Estimates from a network trained on simulations (not calculations)

## BeMgO2 (I-42d, #122)
ML-r²SCAN results
highest phonon frequency: 918 cm-1

## Te2PdO4 (P4/ncc, #130)
ML-r²SCAN results
elastic constant (C44): 20 GPa

## NbZrTe (I4/mmm, #139)
ML-r²SCAN results
colour CIELAB (L*): 75

## P2S3(010) surface (P-1, #2), from the bulk band edges
ML-HSE06 results
electron affinity: 3.5 eV